Estimates, from a fitted model

Columns: ML-estimated bulk modulus [GPa]; ML-estimated thermal conductivity [W/(m K)]
Ga₃Na₃P₈S₂₆ 18.2, 1.5
CN₆Sn₄Tb₂ 79, 3.0
Pd₃Pt₂ 235, 64
HoD3-type samarium trihydride 78, 5.2
Ba₂MnTe₂.₇₆Se₀.₂₄ 33.7, 1.0
Ti2In2O7 207, 2.5
CoNi₂W 246, 38
Re₀.₀₉Mo₀.₉₁B₂ 299, 49
CaVGe3Mo2Ru2 165, 3.5
Mn2Si2Fe 155, 7.8
CaN₇Si₄Yb 181, 10
Cs2NaGaO3 (space group Cmme) 44.1, 1.0
K₃Ni₃O₂₄P₇Pb₂ 54, 1.9
Cl₂Yb₃ 32.6, 1.8
CMo₂Sn 191, 25
Lu₀.₈₅Tm₀.₁₅B₁₂ 221, 71
AgLaSe₂ 56, 0.9
Br₃FeO₉ 33.0, 2.5
AsFMnSr 56, 4.4
BiSi 37.9, 11
HPSrZn 54, 3.5
Ta₀.₇₅V₀.₂₅N₀.₉₂₇ 336, 34
Al₀.₈₉B₀.₅Mg₁.₅ 63, 57
B₂Ba₂MnO₆ 88, 2.5
Na₀.₀₈Ni₀.₉₄₉₄Cu₀.₀₆₀₆O₂ 88, 10
As2Te2Se 42.2, 1.1
Sn₀.₉₁V₀.₀₉S₂ 30.4, 2.8
Ca₂Sb₂SeSr₂ 39.4, 1.2
MgO2 151, 14
Fe₄N₁₂Sr 76, 7.2
AsN₃O₈ 11.8, 2.1
S₅Sc₂ 58, 3.2